LaIr3Zn2 (P-3m1), (0001) surface by ML-r2SCAN+rVV10 → work function 3.12 eV
Co3Cu3Si4Ni6Sn2Pd28 (C2/m, No. 12) by ML-DFT-r2SCAN → shear modulus 59 GPa
β-Al0.75In0.5Ga0.75O3/β-Al0.25In0.5Ga1.25O3 on β-Ga2O3(001) by an ML model of a dielectric-dependent hybrid with spin–orbit coupling (remark: this method failed a lab check) → hole barrier from the first layer into the second -0.09 eV
Tb4MgNb4InPd24 (C222) by ML-DFT-r2SCAN → shear modulus 68 GPa
Ta6Be48V5ZnNi3 (P4/mmm, No. 123) by ML-DFT-r2SCAN → plasma frequency 2.47 eV
Au(001) coating on KBr(110) by ML-r2SCAN+rVV10 (remark: this method failed a lab check) → work of separation 0.48 J/m²
bilayer La2PI2 by ML-r2SCAN+rVV10 (remark: this method failed a lab check) → work of separation 0.207 J/m²
SrHBr(001)/NaRhO2(10-14) stack by ML-r2SCAN+rVV10 (remark: this method failed a lab check) → work of separation 0.42 J/m²